compound	functional	remark	ε(0)
a-Nb18.4Hf15.1O47.2N19.3	ML-DFT (r2SCAN)	a learned potential made the glass	26.0
a-Bi38.5B7.9O22N31.7	ML-DFT (r2SCAN)	a learned potential made the glass	27.0